Learned estimates of DFT results for possibly hypothetical materials (not simulated directly).

formula & space group & system & theory & remark & result \\
\hline
Y3BiS6 & R-3 & at 300 K & ML-r²SCAN+rVV10 & - & lattice thermal conductivity (c) 3.18 W/(m K) \\
K$_{2}$BrF & P4/nmm, No. 129 & - & ML-r²SCAN shifted to the HSE06 gap + SOC & - & refractive index at 589 nm (across c) 1.57 \\
Nb$_{2}$O$_{5}$-TeO$_{2}$-Ta$_{2}$O$_{5}$-TiO$_{2}$ glass (36.2 mol% Nb$_{2}$O$_{5}$, 11.6 mol% TiO$_{2}$ and 8.7 mol% Ta$_{2}$O$_{5}$, balance TeO$_{2}$) & - & - & ML-r²SCAN with HSE06's shift & a learned potential made the glass; this method failed a lab check & refractive index at 633 nm 2.182 \\
ordered MgBr$_{0.25}$Cl$_{1.75}$ & P-3m1, No. 164 & T = 300 K & ML-r²SCAN+rVV10 & - & lattice thermal conductivity (c) 0.73 W/(m K) \\
Ca$_{4}$Sr$_{2}$SiH$_{16}$ & I4/mmm, No. 139 & T = 300 K & ML-r2SCAN meta-GGA & - & lattice thermal conductivity 6.0 W/(m K) \\
La3Y3C7I5 & P-4m2 & - & ML-r2SCAN meta-GGA & - & net moment 0.000 μB/atom \\
Ga$_{31}$HoO$_{48}$ & P1, No. 1 & (010) surface & ML-r2SCAN meta-GGA & - & tensile surface stress averaged over directions 0.82 N/m \\
Zn$_{3}$Sr & P6$_{3}$/mmc, No. 194 & - & ML-r2SCAN meta-GGA & - & resistivity times mean free path 13.2 ×10⁻¹⁶ Ω m² \\